Estimated by a model fitted to DFT

cobalt monosilicide (100) deposited on niobium-tin(110) by ML-predicted r2SCAN+rVV10 -> work of separation 4.6 J/m²
titanium carbide (100) deposited on Nb2Se(001) by ML-predicted r2SCAN+rVV10 -> work of separation 1.34 J/m²
rubidium fluoride (100) deposited on zinc orthostannate (001) [spinel (100)] by ML-predicted r2SCAN+rVV10 -> work of separation 0.74 J/m²
zinc(0001) deposited on C-ended ditungsten carbide (110) (ζ-Fe2N type) by ML-predicted r2SCAN+rVV10 (remark: this method has passed no lab check, and failed one on pairs that react) -> work of separation 1.96 J/m²
rhenium(0001) deposited on terbium monotelluride (100) by ML-predicted r2SCAN+rVV10 -> work of separation 2.17 J/m²
K(110) on Sc2Si2O7(110) (thortveitite structure) by ML-predicted r2SCAN+rVV10 (remark: this method failed a lab check: a work of adhesion's change between two substrates) -> work of separation 0.51 J/m²
Pnma LaInO3(110) on C2/c SnNb2O6(100) by ML-predicted r2SCAN+rVV10 -> work of separation 1.09 J/m²
P6/mmm ScB2(11-20) on P-3m1 MgI2(0001) by ML-predicted r2SCAN+rVV10 (remark: this method failed a lab check: work of separation) -> work of separation 0.4 J/m²
Nb3Pt(100) deposited on LiC(011) by ML-predicted r2SCAN+rVV10 (remark: this method failed a lab check: work of separation) -> work of separation 1.73 J/m²
strontium(111) deposited on barium sulfate (100) (baryte type) by ML-predicted r2SCAN+rVV10 (remark: this method failed a lab check: a work of adhesion's change between two substrates) -> work of separation 0.98 J/m²
aluminum(111) deposited on copper aluminum disulfide (110) by ML-predicted r2SCAN+rVV10 (remark: this method failed a lab check: work of separation) -> work of separation 0.73 J/m²
MgAl2C2(0001) deposited on magnesium germanium phosphide (100) by ML-predicted r2SCAN+rVV10 -> work of separation 1.27 J/m²